Rough figures, taken from calculations and perturbed at random

compound, space group, system, functional, remark, result
wurtzite aluminium nitride, -, substitutional Zn on the Al site next to a vacant N site (Zn_Al–Va_N), approximate HSE06, -, binding energy for (Zn_Al–Va_N)′′ from Zn_Al′ + Va_N′ (energy cost of separating the pair) 0.17 eV
Si, Fd-3m, "Zn migration by the interstitial mechanism, diamond-cubic, charge +2", approximate r2SCAN, -, 3D migration barrier 0.53 eV
fcc iridium, -, vacancy-assisted diffusion of substitutional Pd on Ir sites, approximate r2SCAN, -, 3D migration barrier 2.85 eV
zincblende gallium monoarsenide, -, substitutional Be on the Ga site next to substitutional Te on the As site (Be_Ga–Te_As), approximate HSE06, -, binding energy for neutral pair from neutral constituents (energy cost of separating the pair) 1.66 eV
zincblende SiGe, F-43m, "substitutional P on the Ge site next to substitutional Sn on the Ge site (P_Ge–Sn_Ge), an ordered alloy", approximate HSE06, P_Ge–Sn_Ge(+1) can rearrange into a lower defect; Sn_Ge(0) can rearrange into a lower defect, binding energy for (P_Ge–Sn_Ge)^• from P_Ge^• + Sn_Ge^× (energy cost of separating the pair) 0.12 eV
indium gallium zinc oxide, P2/m, "substitutional Mg on the Zn site next to a vacant Zn site (Mg_Zn–Va_Zn), an ordered alloy", approximate HSE06, the host may rearrange around Mg_Zn–v_Zn(0); the host may rearrange around v_Zn(0), binding energy for neutral pair from neutral constituents (energy cost of separating the pair) 0.51 eV
cubic calcium difluoride, -, vacant Ca site next to interstitial F (Va_Ca–F_i), approximate HSE06, the host may rearrange around v_Ca(0), binding energy for (Va_Ca–F_i)^× from Va_Ca^× + F_i^× (energy cost of separating the pair) 1.53 eV
hafnium zirconate, Pc, "substitutional Sc on the Hf site (Sc_Hf), an ordered alloy", approximate HSE06, -, acceptor level (0/1−) above Ev 0.7 eV
c-boron nitride, -, boron–nitrogen divacancy (Va_B–Va_N), approximate HSE06, v_N can rearrange into a lower defect, binding energy for neutral pair from neutral constituents (energy cost of separating the pair) 5.59 eV
wurtzite beryllium monoxide, -, beryllium divacancy (Va_Be–Va_Be), approximate HSE06, v_Be–v_Be can rearrange into a lower defect, double acceptor level (1−/2−) above Ev 2.3 eV
bixbyite diindium trioxide, -, "migration of the Mg interstitial, q = +2", approximate r2SCAN, -, 3D migration barrier 1.04 eV
2H-WSe2, P63/mmc, N on Se's site next to N on Se's site, approximate HSE06, N_Se–N_Se(-2) has its parts in two layers, binding energy for (N_Se–N_Se)′′ from N_Se′ + N_Se′ (energy cost of separating the pair) -0.11 eV
monoclinic hafnium(IV) oxide, -, substitutional La on the Hf site next to a F interstitial defect (La_Hf–F_i), approximate HSE06, the host may rearrange around La_Hf–F_i(0); the host may rearrange around F_i(0); F_i can rearrange into a lower defect, binding energy for (La_Hf–F_i)^× from La_Hf^× + F_i^× (energy cost of separating the pair) 2.18 eV
wurtzite ZnO, P63mc, Cu on Zn's site next to Na on Zn's site, approximate HSE06, -, acceptor level (0/1−) below Ec 2.25 eV
tetragonal strontium titanium trioxide, -, substitutional F on the O site next to a vacant Sr site (F_O–Va_Sr), approximate HSE06, "sensitive to the host's soft mode; the perfect host can distort, which the reference lacks", binding energy for (F_O–Va_Sr)′ from F_O^• + Va_Sr′′ (energy cost of separating the pair) -0.28 eV
wurtzite gallium mononitride, P6_3mc, substitutional As on the N site next to substitutional S on the N site (As_N–S_N), approximate HSE06, -, binding energy for (As_N–S_N)^• from As_N^× + S_N^• (energy cost of separating the pair) 0.31 eV